* Ca8Zn3InAg3 (Pmmm): ML-DFT-r2SCAN shear modulus 17 GPa
* ZrPr3Sb5 (P63/mcm): ML-DFT-r2SCAN shear modulus 35 GPa
* ordered Zr0.4Ti0.6Ge (Cmcm): ML-DFT-r2SCAN shear modulus 74 GPa
* Al3Si8Ni15Ge (Pm-3m): ML-DFT-r2SCAN shear modulus 53 GPa
* Co5MnSi6 (Immm): ML-DFT-r2SCAN shear modulus 112 GPa
* ScSe2 (P4/nmm): ML-DFT-r2SCAN shear modulus 34 GPa
* Al2Cu3 (I4/mmm): ML-DFT-PBEsol shear modulus 51 GPa
* K2PbMgO4 (P2/m): ML-r2SCAN+rVV10 shear modulus 53 GPa
* AuPdCaGe2 (I-4m2): ML-DFT-r2SCAN shear modulus 27 GPa
* GaTeAs3Pt3C2 (Pmm2): ML-DFT-r2SCAN shear modulus 65 GPa
* ZnPtCaSi2 (I-4m2): ML-DFT-PBEsol shear modulus 54 GPa
* Pd5NaSi2 (Immm): ML-DFT-r2SCAN shear modulus 45 GPa